Neural-network predictions for known or invented materials (not first-principles results):

ML-GW (G0W0@HSE06) predicts that Ba3BiN [Pm-3m] has a predicted band-gap energy of 0.80 eV.
ML-HSE06 with spin–orbit coupling predicts that Co2ZnGeSe4 [I-42m] has an average electron effective mass of 0.97 mₑ.
ML-r²SCAN predicts that K$_{2}$Y$_{3}$GaMo$_{4}$O$_{19}$ [Pbcm, orthorhombic] (remark: without LO-TO splitting) has a highest-frequency Γ mode without LO–TO splitting of 982 cm^-1.
ML-HSE06 with spin–orbit coupling predicts that CdSe/Zn0.0625Cd0.9375Se on ZnTe(001) (remark: this method failed a lab check) has a valence-band offset (CdSe minus Zn$_{0.0625}$Cd$_{0.9375}$Se) of 0.01 eV.
ML-r²SCAN+rVV10 predicts that Zn3H15C14Br3O7 [P21/c] has an average electron effective mass of 6.3 mₑ.
ML-r²SCAN predicts that the Y impurity in Pd at T = 550 K has a free energy of grain boundary segregation of -0.45 eV.
an ML model of a learned potential gives a-Si–As–Te–Se (8 at.% Si, 34 at.% As, 12 at.% Te and 46 at.% Se) a volumetric mass density of 4.18 g/cm³.
ML-r²SCAN gives La2MgZn2Cu7 [P4/mmm] a shear modulus of 22.8 GPa.
ML-r²SCAN+rVV10 with HSE06 band edges predicts that Fm-3m Rb2Se(110) on Fd-3m MgAl2O4(111) has a valence-band offset (Rb$_{2}$Se minus MgAl$_{2}$O$_{4}$) of 2.10 eV.
ML-r²SCAN predicts that the La$_{3}$Pt/HfO$_{2}$ interface (remark: a learned potential made the glass) has a work of separation with slabs frozen at the interface geometry of 3.12 J/m^2.
ML-HSE06 with spin–orbit coupling gives the interface of Ge with Al$_{0.8125}$Ga$_{0.1875}$As$_{0.75}$P$_{0.25}$, coherently strained to (001)-oriented GaAs (remark: this method failed a lab check) a valence-band offset (Ge minus Al$_{0.8125}$Ga$_{0.1875}$As$_{0.75}$P$_{0.25}$) of 1.20 eV.
ML-r²SCAN gives CuCa$_{2}$F$_{6}$ [Cmce, orthorhombic] a hole mass of 21.9 mₑ.